Estimates, from a fitted model

# ML-estimated band gap [eV]; ML-estimated atomic volume [Å³ per atom]
SrMgSbF = 1.6 23.8
RbB3 = 2.2 15.13
CsSn2GaS6 (R-3m, #166) = 2.7 27.3
La0.98FeO0.75C2.25 = 1.2 13.31
TiAu25O39 = 1.7 13.05
TeO0.04Cl0.96 = 1.6 31.2
Sn0.99Eu0.01Te = 0.23 31.7
Cu1.2Ag0.8ZnCrSe4 = 1.0 21.9
Pr2SnSe5 (Pbam, #55) = 0.9 25.0
Ga0.9Hg0.1Sb0.73Te0.27 = 0.74 28.8
Sr4Te7 = 1.2 35.0
Sn0.4Ba0.6Au4S7 = 1.4 23.7
Rb0.95Na0.05SiSbO5 = 4.6 14.17
MoS1.3Se0.7 = 1.8 18.56
Tb4NiMoO10 = 2.3 12.52
Lu0.4Dy0.6VO4 = 3.6 13.25